Values estimated by a neural network for known or invented materials:

| compound | space group | case | method | remark | result |
|---|---|---|---|---|---|
| single-layer WSe2 on a CoSi2 (110) electrode | - | - | ML-r2SCAN+rVV10 | - | work of separation without relaxation 0.51 J m-2 |
| Li on ZnO(0001) | - | - | ML-r2SCAN with HSE06 band edges | this method failed a lab check | ΦBn -0.42 eV |
| LaInS2 | R-3m | (11-23) surface | ML-r2SCAN+rVV10 | - | ionisation energy 4.37 eV |
| LaSi2 | #174 | - | ML-DFT-r2SCAN | - | r2SCAN plasma frequency 4.46 eV |
| crystalline Pd3V/amorphous Al2O3 | - | - | ML-DFT-r2SCAN | a learned potential made the glass | ideal work of separation with unrelaxed surfaces 1.81 J m-2 |
| O12Ti3Y4 | #1 | - | ML-DFT-r2SCAN | - | r2SCAN-BTE orientationally averaged lattice thermal conductivity at 300 K in the isotopically pure limit 3.7 W/(m·K) |
| Au3Mg/amorphous HfO2 | - | - | ML-DFT-r2SCAN | a learned potential made the glass | ideal work of separation with unrelaxed surfaces 1.64 J m-2 |
| BGaNa2O4(1 0 0) | #2 | from the bulk band edges | ML-r2SCAN+U | - | ionisation energy 5.87 eV |
| K4Zn5H2Cl11O3 | C2/m | - | ML-r2SCAN+rVV10 | - | electron band mass 1.38 m_e |
| amorphous Ge25Sb5Te70 | - | - | an ML model of a learned potential | - | mass density 5.45 g/cm3 |
| Bi2MgF8 | P21 | - | ML-r2SCAN+U+rVV10 | - | formation energy -2.91 eV per atom |
| Pt3Sn on ZnO(10-10) | - | - | ML-DFT-r2SCAN | - | interface energy E_int 1.05 J m-2 |
| CHf2N4 | #164 | Ti in an interstitial position (Ti_i), Δμ at the growth limit of lowest defect ΔHf | ML-r2SCAN with HSE06 band edges | further charges may be stable | defect formation energy with EF halfway between the VBM and CBM 4.03 eV |
| AcSc(BO3)2 | Cmmm | - | ML-DFT-HSE06 | - | ε∞ 3.30 |
| ordered In0.125Ga0.875As | #216 | temperature: 300 | ML-r2SCAN+rVV10 | - | r2SCAN-BTE orientationally averaged lattice thermal conductivity at 300 K in the isotopically pure limit 26.4 W/(m·K) |
| Y9Al9Zn2Au | Cm | (11-1) surface | ML-DFT-r2SCAN | - | surface energy σ 1.26 J m-2 |